SnGaLaS<sub>2</sub> in P-43m, no. 215 | ML-r²SCAN | plasma frequency 2.71 eV
Mo<sub>4</sub>V<sub>6</sub>Nb<sub>2</sub>Lu in Pmm2, no. 25 | ML-r²SCAN | plasma frequency 3.67 eV